Surrogate-model predictions

1. 4H-SiC, interstitial vanadium diffusion, neutral charge state: ML-estimated DFT (r2SCAN) migration barrier 2.81 eV